# Approximate values from a learned model for known or invented materials

With ML-r2SCAN meta-GGA, we obtain for NaAgZn2F6 (No. 15) an electron effective mass of 0.54 mₑ.
Calculations on the La0.5Bi0.5Lu0.5Y0.5O3/BiLuO3 heterojunction on a (001) Sr0.5Pb0.5HfO3 substrate with an ML model of a dielectric-dependent hybrid + spin-orbit coupling (remark: this method failed a lab check) yield a conduction band lineup (BiLuO3 measured from La0.5Bi0.5Lu0.5Y0.5O3) of -0.24 eV.
Calculations on Li8Ga4BIr3Pt3 (R3m) with ML-r2SCAN meta-GGA yield a bare plasma frequency ωpl of 4.76 eV.
Calculations on the InGaAs (In content 62.5%)/AlAsSb (Sb content 31.25%) heterojunction on a (001) In0.9375Ga0.0625P substrate with ML-HSE06 + spin-orbit coupling (remark: this method failed a lab check) yield a conduction band lineup (AlAs0.6875Sb0.3125 measured from In0.625Ga0.375As) of 0.84 eV.